# Values estimated by a neural network for real and hypothetical materials

1. cubic Si(100) on top of cubic TiNiSn(110), coincidence cell 2: ML-r²SCAN+rVV10 (remark: this method failed a lab check) work of interfacial separation 2.7 J m⁻²